{"compound": "LaVO3", "space_group": "P2_1/m", "method": "ML-r²SCAN+rVV10", "linear pressure coefficient of E_g [meV/GPa]": -11}
{"compound": "B2HO2F", "space_group": "Amm2", "method": "ML-r²SCAN+rVV10", "linear pressure coefficient of E_g [meV/GPa]": -36}